# Values estimated by a neural network for known or invented materials (not simulated directly)

ML-DFT-r2SCAN gives a (10-14)-oriented surface of rhombohedral ordered Hf0.5Ti0.5C in R-3m a work function Φ of 4.34 eV.
ML-DFT-r2SCAN predicts that the (01-12) surface of Zr8P5 in R-3m has a work function Φ of 3.70 eV.
ML-DFT-r2SCAN gives a (01-18)-oriented surface of rhombohedral Zr3Cu4Pd2Pb in R-3m a work function Φ of 4.09 eV.
ML-r²SCAN+rVV10 predicts that the (0001) surface of La4TeS3 in R-3m has a work function Φ of 4.26 eV.